* Eu3Te4 (No. 220): ML-r2SCAN+rVV10, quasi-harmonic to first order mean linear thermal expansion coefficient at room temperature from r2SCAN 17.1 10⁻⁶/K
* TiPtSi (Pnma): ML-r2SCAN, quasi-harmonic to first order mean linear thermal expansion coefficient at room temperature from r2SCAN 8.2 10⁻⁶/K
* In4V4Zr3 (No. 71): ML-r2SCAN, quasi-harmonic to first order mean linear thermal expansion coefficient at room temperature from r2SCAN 10.4 10⁻⁶/K
* FeTaSi2 (No. 4): ML-r2SCAN, quasi-harmonic to first order mean linear thermal expansion coefficient at room temperature from r2SCAN 7.8 10⁻⁶/K
* In3Ge2Sb3As2 (No. 156): ML-r2SCAN+rVV10, quasi-harmonic to first order mean linear thermal expansion coefficient at room temperature from r2SCAN 5.8 10⁻⁶/K
* Sn2Lu2Te7 (No. 227): ML-DFT-r2SCAN average linear thermal expansivity at room temperature 13.7 10⁻⁶/K
* Bi5Pd3Te (No. 115): ML-r2SCAN+rVV10, quasi-harmonic to first order mean linear thermal expansion coefficient at room temperature from r2SCAN 11.7 10⁻⁶/K
* cesium lithium chromate (CsLiCrO4) (No. 12): ML-r2SCAN, quasi-harmonic to first order mean linear thermal expansion coefficient at room temperature from r2SCAN 24.7 10⁻⁶/K
* Yb3Fe5O12 (Ia-3d): ML-DFT-r2SCAN average linear thermal expansivity at room temperature 8.0 10⁻⁶/K
* MnNi (No. 123): ML-DFT-r2SCAN average linear thermal expansivity at room temperature 11.8 10⁻⁶/K
* Sc16Te3As2Se2 (No. 119): ML-r2SCAN, quasi-harmonic to first order mean linear thermal expansion coefficient at room temperature from r2SCAN 12.7 10⁻⁶/K
* Co2Ta15Ge4C8 (No. 164): ML-r2SCAN, quasi-harmonic to first order mean linear thermal expansion coefficient at room temperature from r2SCAN 6.4 10⁻⁶/K
* MgZn3S4 (Pmn21): ML-r2SCAN, quasi-harmonic to first order mean linear thermal expansion coefficient at room temperature from r2SCAN 6.7 10⁻⁶/K
* Tc2HfSb (No. 225): ML-r2SCAN, quasi-harmonic to first order mean linear thermal expansion coefficient at room temperature from r2SCAN 7.1 10⁻⁶/K
* Al4Mg9Ca11 (No. 65): ML-r2SCAN, quasi-harmonic to first order mean linear thermal expansion coefficient at room temperature from r2SCAN 18.7 10⁻⁶/K
* TaCoGe (Pnma): ML-r2SCAN, quasi-harmonic to first order mean linear thermal expansion coefficient at room temperature from r2SCAN 7.8 10⁻⁶/K
* CaTiP2O8 (No. 12): ML-DFT-r2SCAN average linear thermal expansivity at room temperature 10.2 10⁻⁶/K
* Zr9B5C2N2 (No. 1): ML-r2SCAN, quasi-harmonic to first order mean linear thermal expansion coefficient at room temperature from r2SCAN 5.9 10⁻⁶/K
* AuIn3Al2Y3La9 (No. 189): ML-DFT-r2SCAN average linear thermal expansivity at room temperature 11.6 10⁻⁶/K
* Ca2Er2Mg2CuAl (P-4m2): ML-r2SCAN, quasi-harmonic to first order mean linear thermal expansion coefficient at room temperature from r2SCAN 15.9 10⁻⁶/K
* SnInAu2ZrTh (No. 115): ML-r2SCAN, quasi-harmonic to first order mean linear thermal expansion coefficient at room temperature from r2SCAN 8.6 10⁻⁶/K
* Cu3Fe (No. 44): ML-r2SCAN, quasi-harmonic to first order mean linear thermal expansion coefficient at room temperature from r2SCAN 14.5 10⁻⁶/K
* NbCoSr3N4 (No. 52): ML-DFT-r2SCAN average linear thermal expansivity at room temperature 9.5 10⁻⁶/K
* HfSc2N3 (No. 139): ML-r2SCAN, quasi-harmonic to first order mean linear thermal expansion coefficient at room temperature from r2SCAN 6.7 10⁻⁶/K